Within ML-DFT-r2SCAN, Cr₃MnRh₄ (Pmmm) is found to have a modulus of rigidity (G) of 101 GPa.